## MgIn2SnO6 (space group R3)
ML-HSE06 results
electronic permittivity: 3.9

## Tb3Mg3Zn2Cu5Ge6 (space group P-62m)
ML-r2SCAN results
remark: 4f levels left out
estimated band gap: 0.0 eV

## LiCd2InS4 (space group Pmn21), (120) surface plane
ML-r2SCAN results
surface energy: 0.4 J/m2

## CaAl2CdAu2O8 (space group Cm)
ML-r2SCAN results
remark: without LO-TO splitting
highest zone-center phonon frequency: 790 cm-1

## ScAlO3 (space group Pnma), (101) surface plane
ML-r2SCAN results
ionization energy: 6.6 eV

## ZrBi (space group Cmcm), (001) surface plane
ML-r2SCAN results
work function: 4.1 eV

## VCoSb3 (space group P-4c2), (111) surface plane
ML-r2SCAN results
work function: 4.5 eV

## Hg2InPaO6 (space group P-3m1)
ML-r2SCAN results
estimated band gap: 1.8 eV